# Learned estimates of DFT results

ML-r2SCAN + spin-orbit coupling run on niobium aluminum mercury bromide Nb2Al3Hg10Br15 (P21/c) finished: conduction-band spin splitting Δc = 0 meV
ML-r2SCAN + spin-orbit coupling run on lithium strontium yttrium chloride LiSrYCl6 (P-31c) finished: conduction-band spin splitting Δc = 0 meV